Task: estimate the ML-r2SCAN result for RhBiLa2O6 (space group No. 25).
Answer: αV/3 at room temperature 7 ppm/K

Task: estimate the ML-r2SCAN, quasi-harmonic to first order result for terbium(III) telluride (Tb2Te3) (space group No. 70).
Answer: r²SCAN orientation-averaged coefficient of linear thermal expansion at room temperature 12 ppm/K

Task: estimate the ML-r2SCAN+rVV10, quasi-harmonic to first order result for Y2AlGeO6 (space group C2/m).
Answer: r²SCAN orientation-averaged coefficient of linear thermal expansion at room temperature 9 ppm/K

Task: estimate the ML-r2SCAN+rVV10, quasi-harmonic to first order result for ScCdCu3Ge3S10 (space group C2/c).
Answer: r²SCAN orientation-averaged coefficient of linear thermal expansion at room temperature 10 ppm/K

Q: What does ML-r2SCAN give for O6Ni16Si7 (space group No. 65)?
A: The αV/3 at room temperature is 9 ppm/K.

Task: estimate the ML-r2SCAN result for HPbWClO4 (space group No. 62).
Answer: αV/3 at room temperature 18 ppm/K

Task: estimate the ML-r2SCAN, quasi-harmonic to first order result for Ni3ScB2 (space group No. 74).
Answer: r²SCAN orientation-averaged coefficient of linear thermal expansion at room temperature 9 ppm/K

Q: What does ML-r2SCAN give for BaAs2O6 (space group No. 5)?
A: The αV/3 at room temperature is 10 ppm/K.

Task: estimate the ML-r2SCAN, quasi-harmonic to first order result for Am2O3 (space group P21/c).
Answer: r²SCAN orientation-averaged coefficient of linear thermal expansion at room temperature 10 ppm/K

Q: What does ML-r2SCAN give for C9H5N3S (space group No. 2)?
A: The αV/3 at room temperature is 22 ppm/K.

Task: estimate the ML-r2SCAN result for RbNdP4O12 (space group C2/c).
Answer: αV/3 at room temperature 11 ppm/K

Q: What does ML-r2SCAN give for Zr5Ti3C7 (space group F-43m)?
A: The αV/3 at room temperature is 6 ppm/K.

Q: What does ML-r2SCAN, quasi-harmonic to first order give for Rh2Pt17 (space group Pmna)?
A: The r²SCAN orientation-averaged coefficient of linear thermal expansion at room temperature is 9 ppm/K.

Q: What does ML-r2SCAN give for TiAg2SrS4 (space group No. 121)?
A: The αV/3 at room temperature is 11 ppm/K.

Task: estimate the ML-r2SCAN, quasi-harmonic to first order result for Sr2Ca6SnO10 (space group R-3).
Answer: r²SCAN orientation-averaged coefficient of linear thermal expansion at room temperature 11 ppm/K

Task: estimate the ML-r2SCAN+rVV10, quasi-harmonic to first order result for SnNb3S6 (space group P6322).
Answer: r²SCAN orientation-averaged coefficient of linear thermal expansion at room temperature 11 ppm/K

Task: estimate the ML-r2SCAN result for CrGe2 (space group P6222).
Answer: αV/3 at room temperature 18 ppm/K

Task: estimate the ML-r2SCAN result for tungsten carbide (WC) (space group No. 187).
Answer: αV/3 at room temperature 4 ppm/K

Q: What does ML-r2SCAN give for V3Ni (space group Pm-3n)?
A: The αV/3 at room temperature is 7 ppm/K.

Q: What does ML-r2SCAN give for NAlO3 (space group No. 12)?
A: The αV/3 at room temperature is 12 ppm/K.

Task: estimate the ML-r2SCAN, quasi-harmonic to first order result for strontium orthosilicate (Sr2SiO4) (space group No. 62).
Answer: r²SCAN orientation-averaged coefficient of linear thermal expansion at room temperature 8 ppm/K

Task: estimate the ML-r2SCAN, quasi-harmonic to first order result for Sn7Pt2Bi2Tm9LaGe2SiO42 (space group No. 12).
Answer: r²SCAN orientation-averaged coefficient of linear thermal expansion at room temperature 8 ppm/K

Q: What does ML-r2SCAN give for ZrRhGe2 (space group Cmcm)?
A: The αV/3 at room temperature is 10 ppm/K.

Task: estimate the ML-r2SCAN result for Zn5Pd5La2 (space group No. 47).
Answer: αV/3 at room temperature 14 ppm/K